Machine-learning estimates for possibly hypothetical materials (not first-principles results).

HgMn3Te4 in P-4m2; ML-r2SCAN+rVV10 shifted to the HSE06 gap; refractive index at 589 nm (across c) 3.20
hexagonal IrV$_{7}$O$_{19}$ in P6$_{3}$22; ML-r2SCAN shifted to the HSE06 gap; refractive index at 589 nm (across c) 3.01
rhombohedral K$_{4}$YLa$_{3}$S$_{8}$ in R$\bar{3}$m; ML-r2SCAN+rVV10 shifted to the HSE06 gap; refractive index at 589 nm (across c) 2.28
RbK2ZrTeBrF4 in I4mm; ML-r2SCAN shifted to the HSE06 gap; refractive index at 589 nm (across c) 1.76
rhombohedral KPd$_{2}$Se$_{3}$ in R$\bar{3}$m; ML-r2SCAN shifted to the HSE06 gap; refractive index at 589 nm (across c) 4.10
trigonal Rb$_{6}$Pu$_{3}$As$_{4}$P$_{2}$O$_{24}$ in P$\bar{3}$; ML-r2SCAN shifted to the HSE06 gap; refractive index at 589 nm (across c) 1.72
rhombohedral HgZrO$_{2}$ in R$\bar{3}$m; ML-r2SCAN+rVV10 shifted to the HSE06 gap; refractive index at 589 nm (across c) 3.52
tetragonal NaKCa$_{2}$Bi$_{2}$ in P4mm; ML-r2SCAN shifted to the HSE06 gap + SOC; refractive index at 589 nm (across c) 3.51
CsAgPuCl6 in P-31c; ML-r2SCAN+rVV10 shifted to the HSE06 gap; refractive index at 589 nm (across c) 1.90
rhombohedral Sr$_{10}$N$_{5}$BrCl$_{4}$ in R$\bar{3}$m; ML-r2SCAN shifted to the HSE06 gap; refractive index at 589 nm (across c) 2.16
Sc3Zn2Ta3O14 in R-3m; ML-r2SCAN shifted to the HSE06 gap; refractive index at 589 nm (across c) 2.17
tetragonal potassium tetrafluorochlorate in I4/mcm; ML-r2SCAN shifted to the HSE06 gap; refractive index at 589 nm (across c) 1.56